ML estimates for materials that may not exist (not calculations).

Calculations on Cl on O's site in Mg2SiO4 (Imma) with ML-r²SCAN with HSE06 band edges (remark: further charges may be stable) yield a transition level above valence band (+1/0) of 6.38 eV. With ML-r²SCAN with HSE06 band edges, we obtain for Ta on Ti's site in BaTi2O5 (Pnma) (remark: further charges may be stable) a transition level above valence band (+1/0) of 4.08 eV. With ML-r²SCAN with HSE06 band edges, we obtain for carbon on the oxygen site in monoclinic AgNbO3 (C2/m) (remark: further charges may be stable) a transition level above valence band (+1/0) of 1.42 eV. Calculations on interstitial Cr in Sr2CrO4 (Immm) with ML-DD-RSH-CAM (remark: further charges may be stable) yield a transition level above valence band (+1/0) of 2.59 eV. Calculations on fluorine on the oxygen site in orthorhombic ZnMoTeO6 (P21212) with ML-r²SCAN+rVV10 with HSE06 band edges (remark: further charges may be stable) yield a transition level above valence band (+1/0) of 3.27 eV. With ML-DD-RSH-CAM, we obtain for the cadmium self-interstitial in cubic CdSe (F-43m) (remark: further charges may be stable) a transition level above valence band (+1/0) of 1.99 eV. Calculations on O on N's site in NbON (C2/m) with ML-r²SCAN with HSE06 band edges (remark: further charges may be stable) yield a transition level above valence band (+1/0) of 2.90 eV. Calculations on iron on the magnesium site in tetragonal MgGeP2 (I-42d) with ML-r²SCAN with HSE06 band edges (remark: further charges may be stable) yield a transition level above valence band (+1/0) of 0.35 eV. Calculations on Cd vacancy in Cd2Ge2AsP3 (Cc) with ML-HSE06 (remark: further charges may be stable) yield a transition level above valence band (+1/0) of 0.23 eV. Calculations on Mo on V's site in MgV2O6 (C2/m) with ML-r²SCAN with HSE06 band edges (remark: further charges may be stable) yield a transition level above valence band (+1/0) of 3.23 eV. With ML-r²SCAN with HSE06 band edges, we obtain for zirconium on the lanthanum site in rhombohedral La2(CN2)3 (R-3c) (remark: further charges may be stable) a transition level above valence band (+1/0) of 3.78 eV. Calculations on iron on the scandium site in orthorhombic GdYSc2C2O2 (P2221) with ML-r²SCAN with HSE06 band edges (remark: further charges may be stable) yield a transition level above valence band (+1/0) of 0.32 eV. With ML-HSE06, we obtain for Na on Ca's site in CaB4S7 (Pmn21) (remark: further charges may be stable) a transition level above valence band (+1/0) of 0.16 eV. Calculations on carbon on the phosphorus site in cubic InP (F-43m) with ML-DD-RSH-CAM (remark: further charges may be stable) yield a transition level above valence band (+1/0) of 0.01 eV. Calculations on nitrogen on the oxygen site in orthorhombic Cs3BO3 (Pbam) with ML-r²SCAN with HSE06 band edges (remark: further charges may be stable) yield a transition level above valence band (+1/0) of 0.33 eV. Calculations on Ni on Cd's site in Cd2SiS4 (Pnma) with ML-HSE06 (remark: further charges may be stable) yield a transition level above valence band (+1/0) of 0.06 eV. Calculations on aluminum on the zinc site in orthorhombic ZnSiAsP (I212121) with ML-r²SCAN with HSE06 band edges (remark: further charges may be stable) yield a transition level above valence band (+1/0) of 1.76 eV. With ML-HSE06, we obtain for antimony on the tellurium site in monoclinic Ag2BeGeTe2Se2 (C2) (remark: further charges may be stable) a transition level above valence band (+1/0) of 0.10 eV. Calculations on interstitial La in La3TlSe6 (Cmc21) with ML-r²SCAN with HSE06 band edges (remark: further charges may be stable) yield a transition level above valence band (+1/0) of 1.59 eV. Calculations on sulfur on the fluorine site in rhombohedral GaAlF6 (R-3) with ML-HSE06 (remark: further charges may be stable) yield a transition level above valence band (+1/0) of 3.83 eV. With ML-r²SCAN with HSE06 band edges, we obtain for fluorine on the sulfur site in beta-In2S3 (remark: further charges may be stable) a transition level above valence band (+1/0) of 1.84 eV. With ML-HSE06, we obtain for O on P's site in Zn2Ge2As3P (C2) (remark: further charges may be stable) a transition level above valence band (+1/0) of 0.39 eV. Calculations on the oxygen self-interstitial in monoclinic Ba3Ni2O5 (C2) with ML-HSE06 (remark: further charges may be stable) yield a transition level above valence band (+1/0) of 0.29 eV. Calculations on the cadmium self-interstitial in cubic Rb6CdCl8 (Fm-3m) with ML-HSE06 (remark: further charges may be stable) yield a transition level above valence band (+1/0) of 3.46 eV.